ML-r2SCAN+rVV10 with HSE06 band edges gives substitutional lanthanum on the strontium site in Sr$_{2}$SnS$_{4}$ [C2/m] (remark: further charges may be stable) a (0/+1) donor level below the conduction band of 0.14 eV. ML-HSE gives substitutional arsenic on the silicon site in Cd$_{3}$SiO$_{5}$ [P4/nmm] (remark: further charges may be stable) a (0/+1) donor level below the conduction band of 0.00 eV. ML-DD-RSH-CAM gives a silicon-on-tin antisite defect in Sn$_{3}$SiO$_{8}$ [Immm] (remark: further charges may be stable) a (0/+1) donor level below the conduction band of 3.10 eV. ML-r2SCAN+rVV10 with HSE06 band edges predicts that substitutional phosphorus on the sulfur site in SrS [P1] (remark: further charges may be stable) has a (0/+1) donor level below the conduction band of 2.62 eV. ML-HSE gives substitutional cadmium on the lithium site in SrLi$_{2}$GeS$_{4}$ [I222] (remark: further charges may be stable) a (0/+1) donor level below the conduction band of 0.47 eV. ML-HSE predicts that La on Ba's site in Ba3MoN4 [Pbca] (remark: further charges may be stable) has a (0/+1) donor level below the conduction band of 0.15 eV. ML-HSE gives substitutional iodine on the tellurium site in AgGdTeS [Cc] (remark: further charges may be stable) a (0/+1) donor level below the conduction band of 0.05 eV. ML-HSE predicts that Cl on O's site in SrO2 [C2/c] (remark: further charges may be stable) has a (0/+1) donor level below the conduction band of 3.70 eV. ML-HSE gives substitutional fluorine on the oxygen site in C$_{20}$H$_{18}$O [P-1] (remark: further charges may be stable) a (0/+1) donor level below the conduction band of 2.82 eV. ML-DD-RSH-CAM gives the hydrogen interstitial in Ca$_{3}$Ir$_{2}$S$_{5}$O$_{13}$ [R-3m] (remark: further charges may be stable) a (0/+1) donor level below the conduction band of 2.62 eV. ML-DD-RSH-CAM predicts that C on O's site in Ba4Bi2O [I4mm] (remark: further charges may be stable) has a (0/+1) donor level below the conduction band of 0.69 eV. ML-DD-RSH-CAM gives the hydrogen interstitial in Ag$_{8}$GeS$_{6}$ [Pna2$_{1}$] (remark: further charges may be stable) a (0/+1) donor level below the conduction band of 0.02 eV. ML-r2SCAN with HSE06 band edges gives substitutional chromium on the dysprosium site in Dy$_{2}$OS$_{2}$ [P2$_{1}$/c] (remark: further charges may be stable; 4f levels left out) a (0/+1) donor level below the conduction band of 2.97 eV. ML-HSE gives an arsenic vacancy in Be$_{2}$Te$_{2}$As$_{3}$P [C2] (remark: further charges may be stable) a (0/+1) donor level below the conduction band of 0.80 eV. ML-DD-RSH-CAM predicts that substitutional aluminum on the magnesium site in Mg$_{3}$WN$_{4}$ [Pmn2$_{1}$] (remark: further charges may be stable) has a (0/+1) donor level below the conduction band of 1.12 eV. ML-HSE gives substitutional carbon on the arsenic site in ZnGeAs$_{2}$ [I-42d] (remark: further charges may be stable) a (0/+1) donor level below the conduction band of 1.30 eV. ML-r2SCAN with HSE06 band edges predicts that substitutional oxygen on the nitrogen site in pyrite PtN$_{2}$ (remark: further charges may be stable) has a (0/+1) donor level below the conduction band of 0.89 eV. ML-HSE predicts that Sb on Al's site in Al3InGa3Sb7 [P1] (remark: further charges may be stable) has a (0/+1) donor level below the conduction band of 0.42 eV. ML-HSE gives a beryllium self-interstitial in BeGeP$_{2}$ [I-42d] (remark: further charges may be stable) a (0/+1) donor level below the conduction band of 0.22 eV. ML-HSE predicts that an indium-on-tellurium antisite defect in In$_{6}$TeO$_{12}$ [R-3] (remark: further charges may be stable) has a (0/+1) donor level below the conduction band of 2.01 eV. ML-HSE predicts that substitutional carbon on the nitrogen site in GaAl$_{3}$N$_{4}$ [Cm] (remark: further charges may be stable) has a (0/+1) donor level below the conduction band of 4.20 eV. ML-r2SCAN with HSE06 band edges gives substitutional oxygen on the nitrogen site in Ba$_{3}$Sr$_{2}$Y$_{2}$Si$_{2}$N$_{8}$ [P2$_{1}$/m] (remark: further charges may be stable) a (0/+1) donor level below the conduction band of 0.04 eV. ML-HSE gives substitutional lanthanum on the barium site in BaIn$_{2}$O$_{4}$ [P2$_{1}$/m] (remark: further charges may be stable) a (0/+1) donor level below the conduction band of 0.00 eV. ML-r2SCAN with HSE06 band edges gives a thulium-on-oxygen antisite defect in Tm$_{2}$TiO$_{5}$ [Pnma] (remark: further charges may be stable; 4f levels left out) a (0/+1) donor level below the conduction band of 1.02 eV.